The tabulated ML-estimated elastic stiffness constant C44 of Rb$_6$ScCr$_4$F$_{21}$ is 25.5 GPa.
ML-estimated melting temperature of Sc$_3$Sn$_4$Pt$_3$ at 300 K: 1600 kelvins
Y$_3$Fe$_5$S$_{12}$ has an ML-estimated room-temperature thermal conductivity of approximately 2.1 W/mK.
# room-temperature ML-estimated forbidden gap for NaYb0.9Ga0.1S2
value = '2.47 eV'
Note that the room-temperature ML-estimated energy gap of In5.52Hg0.48Se7 [P21/m] is 2.3 eV.
The ML-estimated band gap exhibited by KB$_3$P$_2$S$_5$O$_5$ is 3.88 eV.
props['Ge$_{0.7}$Mg$_{0.3}$']['ML-estimated highest phonon frequency ω_max'] = '280 cm-1'
Thanks — so In$_{0.02}$Ga$_{0.98}$N has an ML-estimated band gap of 3.5 eV, right?